| crystal | symmetry | system | method | coherence contribution to lattice thermal conductivity in percent |
|---|---|---|---|---|
| LaY4AsO10 | Pm-3m | at 300 K | ML-r²SCAN | 16.4 |
| As3HfO12Ta | No. 161 | at 300 K | ML-r²SCAN | 46.3 |
| As2CaLa | No. 194 | at 300 K | ML-r²SCAN+rVV10 | 2.9 |
| O10P2S3W | No. 2 | at 300 K | ML-r²SCAN+U | 16.4 |
| AgBiO2 | No. 166 | at 300 K | ML-r²SCAN | 7.1 |
| Sr2Ni3GeWO12 | R3 | at 300 K | ML-r²SCAN+U | 10.9 |
| Ac3B4N7 | No. 15 | at 300 K | ML-r²SCAN | 11.3 |
| Sr2SiSe2S2 | Ama2 | at 300 K | ML-r²SCAN+rVV10 | 11.3 |
| Ba16O15Se | No. 229 | at 300 K | ML-r²SCAN | 37.0 |
| Ca2O8Zr3 | No. 12 | at 300 K | ML-r²SCAN | 6.4 |
| As2Ba4S | No. 122 | at 300 K | ML-r²SCAN+rVV10 | 15.9 |
| F6IrSn | No. 9 | at 300 K | ML-r²SCAN+rVV10 | 16.7 |